Estimated by a model fitted to DFT

| Crystal | Space group | Case | Functional | Remark | Result |
|---|---|---|---|---|---|
| wurtzite GaN | P63mc | Hf on Ga's site next to interstitial N | ML-predicted HSE06 | shallow levels aren't counted | (+1/0) level relative to the valence band maximum 1.7 eV |
| bixbyite indium oxide | - | complex of As replacing In and N replacing O | surrogate HSE06 | shallow levels aren't counted | (+3/+1) level relative to the valence band maximum 1.09 eV |
| 2H-molybdenum disulfide | - | complex of Ge replacing Mo and Hf replacing Mo | ML-estimated HSE06 | shallow levels aren't counted | (−1/−2) level relative to the valence band maximum 0.53 eV |
| monoclinic hafnium oxide | - | complex of F replacing O and P replacing O | ML-HSE06 | shallow levels aren't counted | (+6/+4) level relative to the valence band maximum 1.73 eV |
| AlN (aluminum nitride) | - | complex of the C interstitial and the Ni interstitial | surrogate HSE06 | shallow levels aren't counted | (−1/−2) level relative to the valence band maximum 4.07 eV |
| hexagonal germanium dioxide | - | complex of Ag replacing Ge and Si replacing Ge | surrogate HSE06 | shallow levels aren't counted | (−2/−3) level relative to the valence band maximum 3.66 eV |
| InP (indium phosphide) | - | complex of Ga replacing P and Sb replacing In | ML-predicted HSE06 | shallow levels aren't counted | (+2/+1) level relative to the valence band maximum 0.2 eV |
| BN (boron nitride) | F-43m | complex of the H interstitial and the vanadium interstitial | ML-estimated HSE06 | shallow levels aren't counted | acceptor ionization energy (0/−1) 5.6 eV |
| diamond cubic Si | Fd-3m | Be on Si's site next to interstitial Si | ML-estimated HSE06 | shallow levels aren't counted | (+1/0) level relative to the valence band maximum 0.35 eV |
| C | Fd-3m | Sn on C's site next to interstitial Mn | ML-predicted HSE06 | shallow levels aren't counted | (+2/+1) level relative to the valence band maximum 1.76 eV |
| ZnO (zinc oxide) | - | complex of Fe replacing Zn and the Fe interstitial | ML-predicted HSE06 | shallow levels aren't counted | (+2/+1) level relative to the valence band maximum 1.41 eV |
| α-quartz silica | P3_221 | complex of P replacing Si and Sr replacing Si | ML-HSE06 | shallow levels aren't counted | (−1/−3) level relative to the valence band maximum 7.35 eV |
| 2H-tungsten diselenide | - | complex of Fe replacing W and the Co interstitial | ML-predicted HSE06 | shallow levels aren't counted | (+1/−1) level relative to the valence band maximum 0.6 eV |
| sapphire (alumina) | - | complex of Li replacing Al and Zr replacing Al | estimated HSE06 | shallow levels aren't counted | (−1/−2) level relative to the valence band maximum 7.14 eV |
| β-silicon nitride | - | complex of Ga replacing Si and O replacing N | ML-HSE06 | shallow levels aren't counted | (0/−2) level relative to the valence band maximum 4.66 eV |
| baddeleyite (zirconia) | - | complex of Ba replacing Zr and the Fe interstitial | ML-estimated HSE06 | shallow levels aren't counted | (−1/−2) level relative to the valence band maximum 4.13 eV |
| 3C-silicon carbide | F-43m | complex of Ge replacing Si and a Si vacancy | ML-HSE06 | shallow levels aren't counted | (+1/0) level relative to the valence band maximum 0.06 eV |
| beta-Ga2O3 | C2/m | C on Ga's site next to a vacancy of Ga | ML-HSE06 | shallow levels aren't counted | (+2/+1) level relative to the valence band maximum 1.2 eV |
| zircon-type hafnium silicate | - | complex of F replacing O and P replacing Si | surrogate HSE06 | shallow levels aren't counted | (−2/−4) level relative to the valence band maximum 6.45 eV |
| GaAs (gallium arsenide) | - | complex of N replacing As and the vanadium interstitial | ML-HSE06 | shallow levels aren't counted | (+2/+1) level relative to the valence band maximum 0.3 eV |
| HfZrO4 | Pc | Fe on Hf's site next to a vacancy of Hf, an ordered alloy | estimated HSE06 | shallow levels aren't counted | (−5/−6) level relative to the valence band maximum 3.9 eV |
| ceria (CeO2) | Fm-3m | Nb on Ce's site next to Y on Ce's site | estimated HSE06 | shallow levels aren't counted | (+2/+1) level relative to the valence band maximum 0.6 eV |
| rhombohedral lanthanum aluminate | R-3c | complex of C replacing O and the F interstitial | estimated HSE06 | shallow levels aren't counted | (+3/+1) level relative to the valence band maximum 2.65 eV |